# Output of a DFT surrogate for known or invented materials

Calculations on La14Ga3Cu7Ge15 (#1) with ML-r²SCAN yield an imaginary dielectric function ε2(633 nm) of 19.7.
With ML-r²SCAN, we obtain for Sc2PdFe3Si4 (#115) an elastic stiffness C66 of 87.5 GPa.
With ML-r²SCAN, we obtain for Y2SnBi (#63) an ε2^inter(0.5 eV) of 17.9.
With ML-r²SCAN, we obtain for Y6N2PS3 (#12) a reflectance at the dip of 11.2 %.
With ML-r2SCAN+rVV10, we obtain for LaBiPuO5 (#12) a magnetic energy difference ΔE = E_other − EFM (lowest-energy other order) of -3 meV per magnetic atom.
With ML-HSE06 + spin-orbit coupling, we obtain for the In0.375Al0.4375Ga0.1875P/Al0.75In0.25Sb interface, pseudomorphic on GaAs(001) a predicted band gap Eg of In0.25Al0.75Sb of 0.598 eV.
Calculations on HfCoAl4 (#63) with ML-r²SCAN yield a Re(ε) at 633 nm of 2.8.
Calculations on TeCa4Zn (#15) with ML-r²SCAN yield a DOS at the Fermi level of 0.60 per eV per atom.
Calculations on Ba3Ca3W2N8 (Pmn21) with ML-r2SCAN shifted to the HSE06 gap yield a birefringence Δn at 589 nm of 0.026.
With ML-r2SCAN+rVV10, we obtain for RbLiMnSe2 (#119) a predicted lowest direct bandgap including spin-orbit interaction of 2.50 eV.
With ML-r2SCAN+rVV10, we obtain for K2WO2S2 (#15) a transverse speed of sound of 1.68 km s⁻¹.
With ML-r2SCAN shifted to the HSE06 gap, we obtain for LaRhIrO6 (#163) a refractive index perpendicular to the c axis at 589 nm of 1.90.